formula; functional; remark; n-type barrier height [eV]
1L-GaSe/As(0001) interface; ML-r2SCAN+rVV10 with HSE06 band edges; this method failed a lab check; 0.97
1L-PtS2/Ir(100) interface; ML-r2SCAN+rVV10 with HSE06 band edges; this method failed a lab check; 1.27
1L-PtSe2/NbSe2 interface; ML-r2SCAN+rVV10 with HSE06 band edges; this method failed a lab check; 1.34
monolayer BiOCl on TaC(100); ML-r2SCAN+rVV10 with HSE06 band edges; this method failed a lab check; -0.49